Estimates, from a fitted model

Columns: ML-estimated resistivity [μΩ cm]; ML-estimated melting temperature T_m [K]
C1 Ca3 Mn36 Si9: 249 1500
C1 Te1 Zr2: 39.9 2600
SrOs4P12: 766 1800
NaSr: 20.9 620
CePtGe3: 62 1500
Ba1 Fe2: 208 1100
CoFeAs: 245 1200
Ga1 Hf2 N1: 37.2 2400
NiAgS (P213): 105 1100
As2 Hf6 Rh1 (No. 189): 95 2400
Cr1 La1 O1 V1 (No. 129): 308 1700
EuGeRh: 115 1500
Ta$_{0.96}$C$_{0.04}$N (No. 189): 34.3 3000
BaBi2: 134 1100
YbAs2Pd2 (I4/mmm): 43.6 1500
Ga3NSc3 (Cmcm): 46.6 1600
Co1 Ge6 Ti3: 106 1400
Li$_{0.98}$Cu$_{0.02}$Au$_{3}$: 10.6 1200
As5 Pr3 Pt6: 85 1700
B1 La1 Pt1: 89 1800
B8 Cr7 Fe3: 75 2000
Au6 Ce3 Pd3 Pr1 Si7: 80 1500
O1 Os2 Ti4: 158 2100
Rh$_{0.93}$As$_{0.15}$B: 102 1700
C1 Sn1 Ti1 Zn1: 45.3 1300
Au4 Re1 Zr1: 72 1600
CoSi5: 53 1200
GdAl$_{0.68}$Si$_{1.32}$: 72 1700
Ge1 Sc1 Y1: 119 2200
Ce1 P2 Rh2: 104 1800
N1 Zn3: 45.2 930
Co1 Pt1 Si1: 128 1400